Estimates, from a fitted model

# ML-estimated elastic constant C12 [GPa]; ML-estimated bulk modulus K [GPa]; ML-estimated highest phonon frequency [cm⁻¹]; ML-estimated indentation hardness [GPa]
Mg0.96Mn0.04O2H2: 43.9, 41.3, 4000, 3.48
Ti0.8V0.2: 92, 105, 280, 2.63
CoHg3BF8: 31.8, 40.3, 940, 1.98
AsFeS4: 12.5, 34.7, 460, 2.50
MnCl: 21.9, 25.6, 260, 1.45
Y0.2Tm1.8Ti2O7: 123, 201, 800, 11.7
NdTe0.9S0.1: 17.8, 63, 200, 2.09
Ru3Ge: 195, 262, 240, 6.8
FeAuSn: 92, 107, 190, 3.14
Ce0.3La0.7: 17.4, 23.5, 140, 0.432
Li3TlF6: 31.3, 50, 550, 1.72
cubic Mg0.8Sn0.2O (Fm-3m, #225): 85, 121, 560, 8.2
Mn0.6Cu0.4F2: 63, 80, 520, 3.76
Sc1.98W0.02O3: 133, 189, 680, 12.6
Zn0.7104Cu0.0296Fe0.18Mg0.08Al1.99O4: 172, 210, 810, 14.0
SBr4: 4.83, 8.6, 410, 0.471
Ti1.6Ni0.4: 101, 123, 290, 4.43
Na3YO3: 42.3, 73, 520, 3.25
NaCs2Cl3: 9.9, 18.5, 180, 0.284
cubic Fe3Sb7 (Im-3m, #229): 35.5, 91, 270, 4.74
GdCo2O2C: 113, 154, 920, 8.9
EuSF: 57, 91, 340, 3.61
TlInNi3S5: 34.2, 48.7, 380, 2.43
Rb2SBr6: 11.9, 15.7, 310, 0.87
Co9.7Mo3.3: 160, 236, 290, 6.9
Na2PdI4: 5.8, 12.1, 220, 0.72
hexagonal BBr2.85I0.15 (P63/m, #176): 4.48, 6.9, 790, 0.94
Fe0.44Ni3.56: 144, 188, 300, 1.77
Ca0.12Mn0.972Al1.98Zn1.458Fe0.47Si3O12: 125, 182, 1000, 11.3
Fe0.8075Al0.1425O: 128, 170, 670, 6.6
Fe2Se: 65, 79, 280, 3.78
Ir0.16Pd0.84: 177, 208, 220, 1.00